Cs3Na3MnBr8 (space group Fdd2) by ML-HSE06 => predicted electronic band gap 4.80 eV
K2Cd(CO3)2 (space group R-3m) by ML-HSE06 => predicted electronic band gap 4.66 eV
NbV$_{15}$Si$_8$O$_{56}$ (space group No. 146) by ML-HSE06 => predicted electronic band gap 3.78 eV
Mg$_4$CdS$_5$ (space group No. 87) by ML-HSE06 => predicted electronic band gap 2.78 eV
Sr$_3$Ga(BO$_3$)$_3$ (space group No. 148) by ML-HSE06 => predicted electronic band gap 6.40 eV
Gd$_6$SiSb$_2$ (space group No. 189) by ML-HSE06 => predicted electronic band gap 0.00 eV
Cu$_2$MgSrTe$_2$Se$_2$ (space group No. 5) by ML-HSE06 => predicted electronic band gap 0.00 eV
La7As3W4O30 (space group P-1) by ML-HSE06 => predicted electronic band gap 4.98 eV
Rb2CdSn3S8 (space group P212121) by ML-HSE06 => predicted electronic band gap 2.80 eV
SrMnS$_2$ (space group No. 63) by ML-HSE06 => predicted electronic band gap 2.97 eV
Y$_4$O$_4$Se$_3$ (space group No. 38) by ML-HSE06 => predicted electronic band gap 1.92 eV
Mg$_{26}$TlZnCr$_3$S$_{32}$ (space group No. 12) by ML-G0W0 with spin-orbit coupling => predicted electronic band gap 1.33 eV
CaAsF$_7$ (space group No. 1) by ML-HSE06 => predicted electronic band gap 7.22 eV
NaRbO$_3$ (space group No. 11) by ML-DD-RSH-CAM with spin-orbit coupling => predicted electronic band gap 6.12 eV
Ta$_{12}$Ga$_4$As$_3$N$_{21}$ (space group No. 173) by ML-HSE06 => predicted electronic band gap 1.21 eV
Ca$_4$LaPSe$_4$ (space group No. 87) by ML-HSE06 => predicted electronic band gap 1.64 eV
CsCdI$_3$ (space group No. 194) by ML-GW (G₀W₀@r²SCAN) => predicted electronic band gap 4.18 eV
Sr$_2$TeSe (space group No. 122) by ML-HSE06 => predicted electronic band gap 3.03 eV
Hf$_{15}$Te$_{16}$ (space group No. 107) by ML-HSE06 => predicted electronic band gap 0.00 eV
brenkite (Ca$_2$(CO$_3$)F$_2$) by ML-HSE06 => predicted electronic band gap 7.52 eV
Nb6C5O2 (space group R-3m) by ML-HSE06 => predicted electronic band gap 0.00 eV
K$_3$PtH$_5$ (space group No. 4) by ML-GW (G₀W₀@r²SCAN) => predicted electronic band gap 5.07 eV
K$_2$CoH$_4$ (space group No. 11) by ML-HSE06 => predicted electronic band gap 3.20 eV
RuP$_4$ (space group No. 14) by ML-HSE06 => predicted electronic band gap 1.56 eV